Estimated by a model fitted to DFT

{"compound": "4H-SiC", "space_group": "P63mc", "system": "nearest-neighbor pair of N substituting for Si and substitutional As on the Si sublattice", "method": "surrogate HSE06", "binding energy (positive if they attract) (As_Si(+1) + N_Si(+1) → As_Si–N_Si(+2)) [eV]": -0.33}